compound	functional	remark	hole barrier from the first layer into the second [eV]
InAs/ZnS₀.₅Se₀.₄₃₇₅Te₀.₀₆₂₅ heterojunction on a (001) GaAs substrate	ML-HSE06 with spin–orbit coupling	this method failed a lab check	1.21